Ag8Ta2O9 (space group P-1), O vacancy by ML-HSE (remark: further charges may be stable) -> charge-state transition level (0/-1) referenced to the VBM 1.7 eV
amorphous 77.3SiO2-22.7Ta2O5 (mol%) by ML-r²SCAN (remark: a learned potential made the glass) -> energy of formation per atom -2.9 eV per atom